A fitted model's guesses (not calculations):

We ran ML-r²SCAN on paired Al-on-La and La-on-Al antisites in tetragonal LaAuAl5 (P4/mmm, #123) (charge: 0) and found that its formation energy of a pair of neighbouring anti-site defects is 2.25 eV.
When paired Co-on-Si and Si-on-Co antisites in tetragonal Ba2CoSi2O7 (charge: 0) is calculated with ML-r2SCAN+U, the formation energy of a pair of neighbouring anti-site defects is 2.34 eV.
When paired Al-on-Se and Se-on-Al antisites in hexagonal aluminium monoselenide (P63mc, #186) (charge: 0) is calculated with ML-r2SCAN+rVV10, the formation energy of a pair of neighbouring anti-site defects is 5.03 eV.
When paired P-on-Sc and Sc-on-P antisites in monoclinic Sc6PtP2S3 (C2/m, #12) (charge: 0) is calculated with ML-r²SCAN, the formation energy of a pair of neighbouring anti-site defects is 6.44 eV.
When Co and V on each other's sites in SrV2Co8Ni2Ag2Se18 (R3m) (charge: 0) is calculated with ML-r²SCAN, the formation energy of a pair of neighbouring anti-site defects is 0.65 eV.
We ran ML-r²SCAN on paired Hf-on-Mn and Mn-on-Hf antisites in monoclinic Hf5MnC6 (C2/m, #12) (charge: 0) and found that its formation energy of a pair of neighbouring anti-site defects is 0.04 eV.
We ran ML-r²SCAN on paired As-on-Ca and Ca-on-As antisites in orthorhombic Ca2AsN3 (Cmc21, #36) (charge: 0) and found that its formation energy of a pair of neighbouring anti-site defects is 4.29 eV.
We ran ML-r²SCAN on paired V-on-Cu and Cu-on-V antisites in triclinic Cu11V6O26 (P-1, #2) (charge: 0) and found that its formation energy of a pair of neighbouring anti-site defects is 2.28 eV.
When paired Sb-on-O and O-on-Sb antisites in orthorhombic ZrSb2O7 (Fddd, #70) (charge: 0) is calculated with ML-r2SCAN+rVV10, the formation energy of a pair of neighbouring anti-site defects is 8.79 eV.
We ran ML-r2SCAN+rVV10 on Ir and Au on each other's sites in Ag2AuIrS4 (Pbam) (charge: 0) and found that its formation energy of a pair of neighbouring anti-site defects is 1.59 eV.
We ran ML-r2SCAN+rVV10 on paired K-on-Se and Se-on-K antisites in orthorhombic KB3Se5 (P21212, #18) (charge: 0) and found that its formation energy of a pair of neighbouring anti-site defects is 3.77 eV.
We ran ML-r²SCAN on paired Lu-on-In and In-on-Lu antisites in cubic In3Lu5O12 (Ia-3d, #230) (charge: 0) and found that its formation energy of a pair of neighbouring anti-site defects is 0.58 eV.
When paired La-on-Fe and Fe-on-La antisites in rhombohedral LaFe3 (R-3m, #166) (charge: 0) is calculated with ML-r²SCAN, the formation energy of a pair of neighbouring anti-site defects is 2.26 eV.
We ran ML-r²SCAN on paired Al-on-Pb and Pb-on-Al antisites in rhombohedral SrCa2Al2Pb7 (R-3m, #166) (charge: 0) and found that its formation energy of a pair of neighbouring anti-site defects is 0.30 eV.
We ran ML-r²SCAN on paired Y-on-B and B-on-Y antisites in orthorhombic Y2B3C2 (Cmmm, #65) (charge: 0) and found that its formation energy of a pair of neighbouring anti-site defects is 6.70 eV.
When paired Ga-on-Sr and Sr-on-Ga antisites in trigonal SrGa2O6 (P-31m, #162) (charge: 0) is calculated with ML-r²SCAN, the formation energy of a pair of neighbouring anti-site defects is 5.10 eV.
When paired Cd-on-Ge and Ge-on-Cd antisites in tetragonal HfCdGe (I4/mmm, #139) (charge: 0) is calculated with ML-r²SCAN, the formation energy of a pair of neighbouring anti-site defects is 1.16 eV.
When paired Zn-on-Ti and Ti-on-Zn antisites in trigonal LiZn2TiSe6 (P-3m1, #164) (charge: 0) is calculated with ML-r2SCAN+rVV10, the formation energy of a pair of neighbouring anti-site defects is 0.72 eV.
We ran ML-r²SCAN on paired Mn-on-At and At-on-Mn antisites in trigonal MnAt2 (P-3m1, #164) (charge: 0) and found that its formation energy of a pair of neighbouring anti-site defects is 5.50 eV.
When paired Ca-on-V and V-on-Ca antisites in tetragonal V2Ca (P42/mnm, #136) (charge: 0) is calculated with ML-r²SCAN, the formation energy of a pair of neighbouring anti-site defects is 1.89 eV.
When paired As-on-Cu and Cu-on-As antisites in tetragonal SrCuAgAs2 (P4/nmm, #129) (charge: 0) is calculated with ML-r2SCAN+rVV10, the formation energy of a pair of neighbouring anti-site defects is 1.48 eV.
When paired Sn-on-Sr and Sr-on-Sn antisites in cubic SrSn3O4 (Pm-3n, #223) (charge: 0) is calculated with ML-r²SCAN, the formation energy of a pair of neighbouring anti-site defects is 1.80 eV.
When paired Ca-on-Pd and Pd-on-Ca antisites in orthorhombic CaPd (Cmcm, #63) (charge: 0) is calculated with ML-r²SCAN, the formation energy of a pair of neighbouring anti-site defects is 3.02 eV.
We ran ML-r²SCAN on paired Na-on-Y and Y-on-Na antisites in tetragonal Na5Y4Si4O16F (I-4, #82) (charge: 0) and found that its formation energy of a pair of neighbouring anti-site defects is 1.36 eV.
When paired Pd-on-Ni and Ni-on-Pd antisites in rhombohedral NiPd (R-3m, #166) (charge: 0) is calculated with ML-r²SCAN, the formation energy of a pair of neighbouring anti-site defects is 0.21 eV.
We ran ML-r²SCAN on paired Pd-on-V and V-on-Pd antisites in cubic V3Pd (Pm-3n, #223) (charge: 0) and found that its formation energy of a pair of neighbouring anti-site defects is 0.41 eV.
When Ag and Hg on each other's sites in Ag2HgGeTe4 (I-42m) (charge: 0) is calculated with ML-r²SCAN, the formation energy of a pair of neighbouring anti-site defects is 0.09 eV.
We ran ML-r²SCAN on paired Pd-on-Pt and Pt-on-Pd antisites in orthorhombic Pd3Pt8Se18 (Cmmm, #65) (charge: 0) and found that its formation energy of a pair of neighbouring anti-site defects is 0.01 eV.
When paired Rh-on-Si and Si-on-Rh antisites in hexagonal Np2RhSi3 (P63/mmc, #194) (charge: 0) is calculated with ML-r²SCAN, the formation energy of a pair of neighbouring anti-site defects is 1.32 eV.
We ran ML-r²SCAN on paired Ti-on-Sr and Sr-on-Ti antisites in orthorhombic Sr2CaY2Ti4P12 (Fddd, #70) (charge: 0) and found that its formation energy of a pair of neighbouring anti-site defects is 3.16 eV.
When Dy and Nb on each other's sites in DyNbO4 (I41/a) (charge: 0) is calculated with ML-r²SCAN, the formation energy of a pair of neighbouring anti-site defects is 2.25 eV.
We ran ML-r²SCAN on paired Sc-on-U and U-on-Sc antisites in rhombohedral Na4Sc3US8 (R-3m, #166) (charge: 0) and found that its formation energy of a pair of neighbouring anti-site defects is 0.37 eV.